A fitted model's guesses (not simulated directly)

YCu3Cr4O12 (Im-3); ML-r2SCAN+U; largest sphere-integrated spin magnetisation 2.2 Bohr magnetons
orthorhombic ordered Al0.5In1.5Ga3Sb3Te3 (Pmm2); ML-r²SCAN; maximum thickness-shear-mode (TSM) coupling coefficient k² 1 %
tetragonal Ti2FeCo5Mn2 (P4/mbm); ML-r²SCAN; volume 12 Å^3/atom
orthorhombic ordered Sr0.5Ca0.5MgAg2 (Amm2); ML-r²SCAN; absorption cross section per unit volume of a small sphere in water from 400 to 700 nm 31 μm²/μm³
Ba4Zn30CuAg3 (R-3m); ML-r²SCAN; reflectance at 550 nm 70 %
Y12Co6Zn (Im-3); ML-r²SCAN; unscreened intraband plasma energy 1.5 eV
orthorhombic UFeP4 (Pbam); ML-r²SCAN; C66 113 GPa
monoclinic monobasic potassium phosphate (P21); ML-r²SCAN; maximum piezoelectric energy-harvesting figure of merit (FOM) 0.4 GPa
AlGeB3As2Se3 (C2/c); ML-r2SCAN+rVV10; cohesive energy 4.4 eV atom⁻¹
monoclinic Rb2SnTh2S6 (C2/m); ML-r²SCAN; r2SCAN gap without SOC 2.3 eV
K2NaBP2 (Ibam), at 300 K; ML-r2SCAN+rVV10; lattice heat conductivity 1.8 W m⁻¹ K⁻¹
monoclinic Ca2YRuO6 (Pc); ML-r2SCAN and HSE06; maximum piezoelectric energy-harvesting figure of merit (FOM) 1.8 GPa
BaIF (P4/nmm), at 300 K; ML-r2SCAN+rVV10; lattice thermal conductivity along the c axis 1.3 W m⁻¹ K⁻¹
amorphous Si-Sr-Ge-O (cation ratio Si:Sr:Ge = 63:29:8); ML-r2SCAN+rVV10 (remark: a learned potential made the glass); mean number of nearest neighbours around a cation 4.8
orthorhombic K3Ac4H2F17 (Immm); ML-r2SCAN shifted to the HSE06 gap; birefringence in the long-wavelength limit 0.009
Li3Ga4BiS6O (P63/mmc); ML-r²SCAN; volume 19 Å^3/atom